crystal, method, remark, energy of formation (E_form) [eV per atom]
"a-Si-La-Al-O-N (cation ratio Si:La:Al = 46:36:18, N/(N+O) = 0.06)", ML-r2SCAN, a learned potential made the glass, -3.16
amorphous S76La24 oxide, ML-r2SCAN, a learned potential made the glass, -2.47
"a-As–Se–S (26 at.% As, 9 at.% Se and 65 at.% S)", ML-r2SCAN+D3, a learned potential made the glass, 0.00
"a-Si-Mg-La-O-N (cation ratio Si:Mg:La = 70:21:9, N/(N+O) = 0.14)", ML-r2SCAN, a learned potential made the glass, -2.70
amorphous As40Ge20S40, ML-r2SCAN+D3, a learned potential made the glass, -0.08
amorphous Si72Sc19Al9 oxide, ML-r2SCAN, a learned potential made the glass, -3.05
"a-Al-Si-Ta-Sc-O-N (cation ratio Al:Si:Ta:Sc = 37:36:19:8, N/(N+O) = 0.32)", ML-r2SCAN, a learned potential made the glass, -2.38
amorphous Si89Ti11 oxynitride with 32% N, ML-r2SCAN, a learned potential made the glass, -2.24
amorphous La64Si19Al17 oxide, ML-r2SCAN, a learned potential made the glass, -3.47
amorphous Si42Mg36Ta22 oxide, ML-r2SCAN, a learned potential made the glass, -2.94
"a-Li–Si–S (46 at.% Li, 27 at.% Si and 27 at.% S)", ML-r2SCAN+D3, a learned potential made the glass, -1.13
"a-Al–Ge–As (12 at.% Al, 6 at.% Ge and 82 at.% As)", ML-r2SCAN+D3, a learned potential made the glass, -0.26
amorphous As17Si10Te73, ML-r2SCAN+D3, a learned potential made the glass, 0.09
"a-Ge-Al-O-N (cation ratio Ge:Al = 68:32, N/(N+O) = 0.21)", ML-r2SCAN, a learned potential made the glass, -2.03
a-SiScOx (Si:Sc = 93:7), ML-r2SCAN, a learned potential made the glass, -2.96
amorphous Sb21Se63Te16, ML-r2SCAN+D3, a learned potential made the glass, -0.04
a-SiAlTaLaOx (Si:Al:Ta:La = 31:29:23:17), ML-r2SCAN, a learned potential made the glass, -3.14
"a-Si-Sc-O-N (cation ratio Si:Sc = 59:41, N/(N+O) = 0.4)", ML-r2SCAN, a learned potential made the glass, -2.42
amorphous Si61Ta17Sc17Al5 oxynitride with 14% N, ML-r2SCAN, a learned potential made the glass, -2.74
"a-Y-Si-O-N (cation ratio Y:Si = 56:44, N/(N+O) = 0.2)", ML-r2SCAN, a learned potential made the glass, -3.03
amorphous Se87La13 oxide, ML-r2SCAN, a learned potential made the glass, -1.71
"a-As–Te–Se–S (21 at.% As, 41 at.% Te, 26 at.% Se and 12 at.% S)", ML-r2SCAN+D3, a learned potential made the glass, 0.05
"a-La-Si-Mg-Ti-O-N (cation ratio La:Si:Mg:Ti = 43:32:20:5, N/(N+O) = 0.23)", ML-r2SCAN, a learned potential made the glass, -2.84
amorphous Si62Mg38 oxynitride with 5% N, ML-r2SCAN, a learned potential made the glass, -2.81